# Learned estimates of DFT results

Sn4MgSe5 [Pnma], (100) surface; ML-r2SCAN+rVV10; ionization potential 4.75 eV
NaPH2Se2 [C2/m], (20-1) surface plane; ML-r2SCAN+rVV10; ionization potential 5.49 eV
Rb3Li3ZrV2O10 [P-1], (010) surface plane; ML-r2SCAN+rVV10; ionization potential 4.64 eV
LaCoInO5 [C2/c], (100) surface plane; ML-r2SCAN+U; ionization potential 5.82 eV
NaAl3SiB6S12 [P21/m], (210) surface plane; ML-DFT-r2SCAN; ionization potential 5.24 eV
Zn11Se10 [P-4m2], (001) surface plane; ML-r2SCAN+rVV10; ionization potential 5.56 eV
ZnAl4Te7 [P21], (001) surface plane; ML-DFT-r2SCAN; ionization potential 5.55 eV
CsAlO2 [I-42d], (101) surface; ML-DFT-r2SCAN; ionization potential 3.22 eV
MgBi2Te4 [R-3m], (0001) surface plane; ML-r2SCAN+rVV10; ionization potential 5.49 eV
Mg2Ca8Be10Po15S5 [Pc], (010) surface plane; ML-r2SCAN+rVV10; ionization potential 4.70 eV
Ba2Sb2Se5 [P212121], (012) surface plane; ML-DFT-r2SCAN; ionization potential 4.74 eV
Sr3(PO4)2 [P21/c], (010) surface plane; ML-r2SCAN+U; ionization potential 5.90 eV
perovskite LaVO3 [Pnma], (101) surface plane; ML-DFT-r2SCAN; ionization potential 2.74 eV
NaNbN2 [R-3m], (01-12) surface plane; ML-DFT-r2SCAN; ionization potential 4.21 eV
GdAgO2 [P63/mmc], (10-10) surface plane; ML-DFT-r2SCAN; ionization potential 5.26 eV
SrSO4 [P6422], (11-22) surface plane; ML-DFT-r2SCAN; ionization potential 6.97 eV